Estimates, from a fitted model

For each compound: ML-estimated electron effective mass m_e* [m₀]; ML-estimated formation energy [eV/atom]; ML-estimated Debye temperature [kelvin]
KBr2 (Pnna): 1.73 -1.34 131
Co₀.₀₈Cd₁.₉₂Si: 0.205 0.04 246
CsAg3Te2: 0.164 -0.47 130
KSbCl₄: 1.06 -1.40 159
As₀.₉₅O₀.₀₅S: 1.06 -0.20 173
Hf₀.₈Sn₀.₂S₂: 0.62 -1.51 235
Cd1.45In1.1Sn0.4275Ti0.0225O4: 0.201 -1.69 364
HfCl₃.₉₂Br₀.₀₈: 2.98 -2.04 155
Zn₂Si: 0.288 -0.06 413
LiSe: 0.440 -1.04 262
InZn₃P₃: 0.246 -0.34 326
Zn₃.₄₉Cd₀.₅₁Se₄: 0.137 -0.84 258
GaNa₃As₂: 0.156 -0.54 255
Fe₀.₉₁Sn₀.₀₉Se (Fm3̄m): 3.43 -0.36 220
Bi₂Te₂Se₀.₂₅S₀.₇₅ (R3̄m): 0.105 -0.22 165
Al₈As₆.₃P₀.₇Sb: 0.348 -0.56 378